Values estimated by a neural network:

orthorhombic AuCuPt₃Sr₂ [I2₁2₁2₁] / ML-r2SCAN / bulk modulus 111 GPa
LiBa2BiSe [P63/mmc] / ML-HSE06 / estimated band gap 1.26 eV
GaP/ZnS₀.₅Se₀.₁₂₅Te₀.₃₇₅ heterostructure, coherently strained to (001)-oriented AlP / ML-HSE06+SOC (remark: this method failed a lab check) / electron barrier from the first layer into the second 0.03 eV
monoclinic In₂MgO₆Ti [P2₁/c] / ML-r2SCAN / electron effective mass 0.50 m_e